Machine-learning estimates, not calculations

| Compound | Functional | Remark | Result |
|---|---|---|---|
| P4/nmm praseodymium oxyiodide (001)/R-3m RbTmO2(0001) stack | estimated r²SCAN+rVV10 | - | work of interfacial separation 0.2 J/m2 |
| Pnma Ni2Si(101) on Fd-3m YNi2(111) | estimated r²SCAN+rVV10 | - | work of interfacial separation 3.6 J/m2 |
| Fm-3m dirhodium phosphide (110)/P2_12_12_1 silver metasilicate (001) stack | estimated r²SCAN+rVV10 | this method failed a lab check: work of separation | work of interfacial separation 1.9 J/m2 |
| P6_3/mmc Hf3Al3C5(0001)/Im-3m lithium(110) stack | estimated r²SCAN+rVV10 | - | work of interfacial separation 1.8 J/m2 |
| Pm-3n Nb3Pt(100)/Pm-3m TmAu(100) stack | estimated r²SCAN+rVV10 | - | work of interfacial separation 3.8 J/m2 |
| P4_2/mnm molybdenum dioxide (101)/R-3m lithium cobalt oxide (0001) stack | estimated r²SCAN+rVV10 | this method failed a lab check: work of separation | work of interfacial separation 1.2 J/m2 |
| Fm-3m copper(110)/R-3 yttrium iodide (0001) stack | estimated r²SCAN+rVV10 | this method failed a lab check: work of separation | work of interfacial separation 0.4 J/m2 |
| Fd-3m ZnRh2O4(110) on Fd-3m ZnGa2O4(110) | estimated r²SCAN+rVV10 | - | work of interfacial separation 4.6 J/m2 |
| I4/mmm Tb2O2Te(103) on F-43m TiNiSn(110) | estimated r²SCAN+rVV10 | - | work of interfacial separation 1.6 J/m2 |
| R-3m PtCoO2(0001)/Fm-3m potassium telluride (111) stack | estimated r²SCAN+rVV10 | this method failed a lab check: work of separation | work of interfacial separation 1.8 J/m2 |
| scheelite-structured barium tungstate (001) covered by hafnium(0001) | estimated r²SCAN+rVV10 | this method failed a lab check: a work of adhesion's change between two substrates | work of separation (WoS) 2 J/m2 |
| Pm-3m NiAl(110) on P4/nmm LaOF(101) | estimated r²SCAN+rVV10 | this method failed a lab check: work of separation | work of interfacial separation 1 J/m2 |
| I-42m copper zinc germanium selenide (001)/Fd-3m zinc aluminate (100) stack | estimated r²SCAN+rVV10 | - | work of interfacial separation 1.2 J/m2 |
| I4/mmm La2BiO2(101) on P-3m1 Ni2In3(0001) | estimated r²SCAN+rVV10 | - | work of interfacial separation 1.4 J/m2 |
| Fm-3m Co2MnSn(100)/P4/mmm BaNb4O6(001) stack | estimated r²SCAN+rVV10 | - | work of interfacial separation 3 J/m2 |
| I4/mmm WSi2(101) on Pm-3m LaZn(110) | estimated r²SCAN+rVV10 | - | work of interfacial separation 2.8 J/m2 |
| Fm-3m LaMg3(100)/I-42d CaGeN2(001) stack | estimated r²SCAN+rVV10 | this method failed a lab check: work of separation | work of interfacial separation 2.7 J/m2 |
| P63mc MoN(11-20) on Cmcm ZrSi(001) | estimated r²SCAN+rVV10 | - | work of interfacial separation 3.8 J/m2 |
| P4_2/mnm iridium oxide (110)/R-3m SnSb2Te4(0001) stack | estimated r²SCAN+rVV10 | this method failed a lab check: work of separation | work of interfacial separation 1 J/m2 |
| Fm-3m yttrium monoselenide (100)/R-3m nickel chloride (0001) stack | estimated r²SCAN+rVV10 | this method failed a lab check: work of separation | work of interfacial separation 0.4 J/m2 |
| Fm-3m rubidium fluoride (100)/I4/mmm Th2N2Te(101) stack | estimated r²SCAN+rVV10 | - | work of interfacial separation 0.8 J/m2 |
| P6_3/mmc titanium(10-11)/Pmmn Cu3Al(100) stack | estimated r²SCAN+rVV10 | - | work of interfacial separation 3.7 J/m2 |
| rutile-structured tin dioxide (100) covered by silver(001) | estimated r²SCAN+rVV10 | this method failed a lab check: a work of adhesion's change between two substrates | work of separation (WoS) 1 J/m2 |
| R-3m HgIn(10-14)/Fm-3m tantalum carbide (100) stack | estimated r²SCAN+rVV10 | - | work of interfacial separation 1.2 J/m2 |